# A fitted model's guesses (not calculations)

| crystal | space group | theory | remark | result |
|---|---|---|---|---|
| Sc2V6N7(100) | Fm-3m, #225 | ML-RPBE | - | adsorption energy of C by RPBE 2.03 eV |
| SrCdIn4 | Cmcm, #63 | ML-DFT (r2SCAN) | - | bulk modulus 41.6 GPa |
| Ia-3d Y3Al5O12(110) on top of P63/mmc MoTe2(0001) | - | ML-r2SCAN+rVV10 | this method failed a lab check | work of separation 0.48 J/m² |
| Y4ZnInO | Cmmm | ML-DFT (r2SCAN) | - | estimated band gap 0.00 eV |
| Ag2InTe3(100) | Cc, #9 | ML-r2SCAN+rVV10 | - | surface energy 0.40 J/m² |
| monolayer BiOCl on RuO2(110) | - | ML-r2SCAN+rVV10 | - | unrelaxed work of separation 0.43 J/m² |
| InI3 | R-3, #148 | ML-r2SCAN and r2SCAN+rVV10 | - | static dielectric constant 8.8 |
| amorphous Mo79Zn21 oxide | - | ML-r2SCAN+rVV10 | a learned potential made the glass | formation energy -2.21 eV/atom |